Machine-learning estimates for materials that may not exist.

amorphous Si0.15Te0.85 by ML-r2SCAN with HSE06's shift (remark: a learned potential made the glass; this method failed a lab check) -> estimated Tauc optical gap 0.71 eV
amorphous Sb0.58Se0.25S0.17 by ML-r2SCAN with HSE06's shift (remark: a learned potential made the glass; this method failed a lab check) -> estimated Tauc optical gap 0.63 eV